A fitted model's guesses for real and hypothetical materials (not first-principles results).

a-Ni51Au25P24 (at.%) by ML-r2SCAN meta-GGA (remark: a learned potential made the glass) => E_form -0.2 eV/atom
amorphous Fe59B30Cr7Mo4 by ML-r2SCAN meta-GGA (remark: a learned potential made the glass) => E_form 0.0 eV/atom
amorphous Ta78Zr22 oxide by ML-r2SCAN+rVV10 (remark: a learned potential made the glass) => E_form -3.1 eV/atom
non-crystalline SiO2–Al2O3–Ta2O5 (78 mol% SiO2, 12.8 mol% Al2O3, 9.1 mol% Ta2O5) by ML-r2SCAN+rVV10 (remark: a learned potential made the glass) => E_form -3.0 eV/atom
non-crystalline Al44N27H29 (at.%, mass density 2.561 g cm⁻³) by ML-r2SCAN+rVV10 (remark: a learned potential made the glass) => E_form -1.0 eV/atom
non-crystalline TiO2–MgO (76 mol% TiO2, 24 mol% MgO) by ML-r2SCAN+rVV10 (remark: a learned potential made the glass) => E_form -3.3 eV/atom
non-crystalline SiO2–ZrO2–CaO (46 mol% SiO2, 41 mol% ZrO2, 13 mol% CaO) by ML-r2SCAN+rVV10 (remark: a learned potential made the glass) => E_form -3.3 eV/atom
non-crystalline HfO2–ZrO2–Al2O3 (74.9 mol% HfO2, 22.6 mol% ZrO2, 2.6 mol% Al2O3) by ML-r2SCAN+rVV10 (remark: a learned potential made the glass) => E_form -3.7 eV/atom